| Crystal | Symmetry | Theory | Shear modulus [GPa] |
|---|---|---|---|
| Ag2 Sn3 | R-3m, #166 | ML-r²SCAN | 18.2 |
| Ba3 O12 Pb1 Sb4 | P3, #143 | ML-r²SCAN | 29.0 |